Machine-learned estimates follow: all values approximate what the named method would give, and none is a calculation or measurement. Some random noise has been added.

Using ML-predicted r2SCAN+rVV10, we find that the work of separation (relaxed, with the impurity staying on whichever surface gives the lower energy) for the Ru(0001)/BaO-ended BaZrO3(001) (cubic perovskite structure) interface after the addition of C at an areal density of 2.8 nm^-2 (remark: this method failed a lab check: a work of adhesion's change between two substrates) is 1.1 J/m2.
Based on ML-predicted r2SCAN, the segregation energy (dopant energy at the best interface site minus that inside the semiconductor) for a single F interstitial at the interface that Si(110) forms with Sn (remark: an idealized interface) is estimated at -1.7 eV.
For Ag at an interstitial site held at a complex of one vacancy and one Si on adjoining lattice sites in Ge (Fd-3m), we find the ML-predicted HSE06 trapping energy (energy released when the neutral cluster binds one more neutral interstitial) to be 3.7 eV.
System: the Hf4CuSi4/Si(001) heterointerface hosting the Cr interstitial (remark: an idealized interface); functional: ML-predicted r2SCAN; segregation energy (dopant energy at the best interface site minus that inside the semiconductor): -2.4 eV.
In the ML-predicted r2SCAN+rVV10 description of the Sn(100)/corundum-type Al2O3(0001) interface after the addition of 7.7 atoms of H per square nanometre (remark: this method failed a lab check: a work of adhesion's change between two substrates), the interfacial work of separation is about 0.6 J/m².
Entry for the Er (hcp)/Si(111) interface with an interstitial W atom (remark: an idealized interface): ML-predicted r2SCAN segregation energy (negative when the best interface site is more stable than a site inside the semiconductor) = about -1.58 eV.
In the ML-predicted r2SCAN description of the N-on-Ge substitution where amorphous AlLaO3 meets Ge(001) (remark: an idealized interface; a learned potential made the glass), the dopant segregation energy (best interface site relative to the semiconductor interior, negative if the interface is preferred) is -1.3 eV.
ML-predicted HSE06 puts the binding energy (drop in energy from two distant neutral defects to one neutral pair) for Cd on the Si sublattice next to O occupying one Si site in Si (Fd-3m) at 2.1 eV.
With ML-predicted HSE06, the binding energy for monolayer MoS2 with one Te atom in place of a host S atom sitting right next to the Ru adatom (remark: all defects neutral) is 0.3 eV.
Estimated pair binding strength (energy by which the neutral pair lies below its separate neutral constituents) for the 1NN complex of Pd occupying one Si site with the Si monovacancy in SiGe (F-43m) (ML-predicted HSE06): about 2.03 eV.
This section concerns Zn on the Ge sublattice adjacent to a single Pd interstitial in germanium, whose pair stabilization energy (energy saved by combining two neutral defects into a neutral complex) in ML-predicted HSE06 is about 1.2 eV.
In the ML-predicted HSE06 description of Fe substituting for Si with the Ni interstitial as its nearest neighbour in silicon (remark: all defects neutral), the pair binding energy is about 1.4 eV.
For reference, the ML-predicted r2SCAN segregation energy (negative when the best interface site is more stable than a site inside the semiconductor) for an extra S atom between lattice sites at the boundary between SiGe(001) and a film of Y3Si5 (AlB2 type with ordered vacancies) (remark: an idealized interface) is about -3.0 eV.
Within the ML-predicted HSE06 approximation, the total binding energy for a monovacancy with one Al and two Si substituted in its first shell in Ge (remark: all defects neutral) takes the value 1.26 eV.
